Estimated by a model fitted to DFT

{"formula": "tetragonal Pd4S(100) on a monoclinic HgCdO2(100) substrate", "xc": "estimated r²SCAN+rVV10", "remark": "this method failed a lab check: work of separation", "work of separation (WoS) [J/m²]": 1.46}